Machine-learning estimates, not calculations

Substitutional F on the O site next to a single Ba atom replacing Al in rhombohedral LaAlO3 was studied in ML-estimated HSE06, where its defect-pair binding energy for Ba_Al(+1) + F_O(+1) → Ba_Al–F_O(+2) equals 0.51 eV.

Within estimated HSE06, one Cl atom in place of a host C atom immediately neighbouring an interstitial Cl atom in 3C-SiC is found to have a complex binding energy for total charge 0 of 1.6 eV.